These calculated values have been blurred a little, so none is exact

approximate HSE06 predicts that a complex of silicon at an aluminum site and a zirconium atom occupying an aluminum site in α-Al2O3 has an energy of the 0/-2 transition above the valence band top of 7.1 eV.
approximate HSE06 predicts that a nearest-neighbor pair of a V_Si vacancy and a boron atom occupying a silicon site in zinc-blende SiGe (an ordered alloy) (remark: B_Si–v_Si can rearrange into a lower defect) has a E(0/-1) − E_VBM of 0.33 eV.
approximate HSE06 predicts that F on O's site next to a vacancy of Hf in monoclinic HfO2 (P21/c) (remark: the host may rearrange around F_O–v_Hf(0); the host may rearrange around F_O–v_Hf(-1)) has an energy of the 0/-1 transition above the valence band top of 1.63 eV.
approximate HSE06 gives the Y_Ge-H_i complex in quartz-type GeO2 a ε(+1/0) referenced to the valence band edge of 1.3 eV.
approximate HSE06 predicts that C on O's site next to Mg on Si's site in α-quartz SiO2 (remark: C_O–Mg_Si(+1) may not be converged) has a location of ε(+1/0) above the valence band edge of 4.03 eV.
approximate HSE06 gives a complex of In substituting for Si and a Ni_i interstitial in diamond cubic Si (Fd-3m) a ε(0/-1) − E_V of 0.46 eV.
approximate HSE06 gives a Mn_Ga substitution paired with Zn at a Ga site in wurtzite GaN (P63mc) a ε(-1/-2) − E_V of 2.15 eV.
approximate HSE06 gives Si on N's site next to a vacancy of N in β-Si3N4 (P63/m) a transition level above valence band (+1/0) of 1.76 eV.